material=Er₂CuO₄, property=ML-estimated static dielectric constant, value=25

We study Pr2CdIrO6, whose ML-estimated relative permittivity is 17.

Does anyone have the ML-estimated dielectric constant of CeTiRuO6 handy?
It's 29.7.

The ML-estimated static dielectric constant of Tl4Fe2O5 is 24.9 (room temperature).

At room temperature, Ba₂NiO₃ has an ML-estimated static relative permittivity of 17.